Output of a DFT surrogate for known or invented materials:

Crystal & Symmetry & System & Method & Remark & Result \\
\hline
Cs$_2$HgO$_2$(110)/RhVO$_4$(20-1) (C2/m) interface & - & - & ML-r²SCAN+rVV10 & this method failed a lab check & interface separation energy 0.80 J/m2 \\
As4Be2GeSn & I-4, #82 & holmium substituting for tin & ML-HSE06 hybrid DFT & further charges may be stable; 4f levels left out & (0/-) acceptor level above the valence band 0.02 eV \\